Approximate values from a learned model for known or invented materials:

[ML-DFT (r2SCAN)] monoclinic CaMg₂Ir₂ (space group C2/m): K0 = 80 GPa
[ML-DFT (r2SCAN)] monoclinic LiLa(CN₂)₂ (space group P2₁/m) (remark: without LO-TO splitting): highest Γ-point phonon frequency = 2119 cm⁻¹